At the ML-r2SCAN+rVV10 with HSE06 band edges level, monolayer PtSe2 on ZrN(100) (remark: this method failed a lab check) shows an n-SBH of 0.67 eV.
According to ML-DFT (r2SCAN), RhSn on AlAs(001) has an energy per unit interface area of 0.91 J/m2.
At the ML-r2SCAN+rVV10 level, the (110) surface of Cu4HfTe4 (space group P-43m) shows a surface formation energy of 0.62 J/m2.
According to ML-r2SCAN+U, Li5Ca3Mo4F24 (space group P2_12_12) has a bulk modulus K of 50.0 GPa.